Surrogate-model predictions for known or invented materials (not simulated directly)

[ML-r²SCAN+rVV10] a-Zr0.53Ta0.24Al0.23O2 (remark: a learned potential made the glass): E = 130 GPa
[ML-r2SCAN] amorphous Co0.74B0.2Cr0.06 alloy (remark: a learned potential made the glass; the modulus is about 15% above a fully relaxed glass's): E = 178 GPa
[ML-r²SCAN+rVV10] a-La0.68N0.32 (density 2.362 g/cm³) (remark: a learned potential made the glass): E = 50.7 GPa
[ML-r²SCAN+rVV10] amorphous Mo45Na41P14 oxide (remark: a learned potential made the glass): E = 36.8 GPa
[ML-r²SCAN+rVV10] amorphous Si63Fe20P17 oxide (remark: a learned potential made the glass): E = 61 GPa
[ML-r2SCAN] amorphous Fe53Ni34N13 (remark: a learned potential made the glass; the modulus is about 15% above a fully relaxed glass's): E = 136 GPa
[ML-r²SCAN+rVV10] amorphous Hf0.64Co0.36 alloy (density 2.289 g/cm³) (remark: a learned potential made the glass): E = 106 GPa
[ML-r2SCAN] amorphous Co80Nb7Ta7Zr6 (remark: a learned potential made the glass; the modulus is about 15% above a fully relaxed glass's): E = 153 GPa
[ML-r²SCAN+rVV10] a-Al0.43Na0.33Si0.24O1.29 (remark: a learned potential made the glass): E = 72 GPa
[ML-r²SCAN+rVV10] a-C0.43B0.33Mg0.24 (density 2.628 g/cm³) (remark: a learned potential made the glass): E = 244 GPa
[ML-r²SCAN+rVV10] a-Ta0.64Ge0.18B0.18O2.23 (remark: a learned potential made the glass): E = 78 GPa
[ML-r²SCAN+rVV10] a-Si0.62Al0.2P0.18O1.99 (remark: a learned potential made the glass): E = 67 GPa
[ML-r²SCAN+rVV10] amorphous Al79Hf13La8 oxide (remark: a learned potential made the glass): E = 143 GPa
[ML-r²SCAN+rVV10] a-Si0.78Ca0.09P0.09Ti0.04O1.96 (remark: a learned potential made the glass): E = 61 GPa
[ML-r²SCAN+rVV10] amorphous silicon aluminum oxynitride (Si0.87Al0.13O0.988N0.632) (remark: a learned potential made the glass): E = 144 GPa
[ML-r²SCAN+rVV10] a-B0.67Ti0.33 (density 2.627 g/cm³) (remark: a learned potential made the glass): E = 349 GPa
[ML-r²SCAN+rVV10] a-Ti0.6Nb0.23Ba0.1Zr0.07O2.02 (remark: a learned potential made the glass): E = 99 GPa
[ML-r²SCAN+rVV10] a-Te0.64Se0.29Ge0.07 (remark: a learned potential made the glass): E = 17.7 GPa
[ML-r²SCAN+rVV10] amorphous Hf61Mg31Sc8 oxide (remark: a learned potential made the glass): E = 144 GPa
[ML-r²SCAN+rVV10] a-Si0.58Ti0.23Al0.19O1.91 (remark: a learned potential made the glass): E = 73 GPa
[ML-r²SCAN+rVV10] a-Ge0.58Zr0.39Ti0.03Ox (remark: a learned potential made the glass): E = 83 GPa
[ML-r²SCAN+rVV10] a-La0.86Si0.14O1.57 (remark: a learned potential made the glass): E = 78 GPa
[ML-r²SCAN+rVV10] a-P0.57Si0.43O2.29 (remark: a learned potential made the glass): E = 56 GPa
[ML-r2SCAN] a-W0.5N0.27Mo0.23 (remark: a learned potential made the glass; the modulus is about 15% above a fully relaxed glass's): E = 231 GPa
[ML-r²SCAN+rVV10] a-C0.45H0.36Al0.15N0.04 (density 2.207 g/cm³) (remark: a learned potential made the glass): E = 174 GPa
[ML-r²SCAN+rVV10] amorphous Si51Fe30La13Hf6 oxide (remark: a learned potential made the glass): E = 73 GPa
[ML-r²SCAN+rVV10] a-Si0.76Nb0.12Ba0.08Al0.04O1.96 (remark: a learned potential made the glass): E = 58 GPa
[ML-r²SCAN+rVV10] a-Hf0.82Y0.09Sr0.09O1.86 (remark: a learned potential made the glass): E = 134 GPa
[ML-r²SCAN+rVV10] a-W0.92La0.08O2.88 (remark: a learned potential made the glass): E = 37.8 GPa
[ML-r2SCAN] amorphous Fe0.79B0.13Al0.08 alloy (remark: a learned potential made the glass; the modulus is about 15% above a fully relaxed glass's): E = 155 GPa
[ML-r²SCAN+rVV10] amorphous Ta81Y19 oxide (remark: a learned potential made the glass): E = 94 GPa
[ML-r²SCAN+rVV10] amorphous Al39Si30Hf18Pd13 oxide (remark: a learned potential made the glass): E = 105 GPa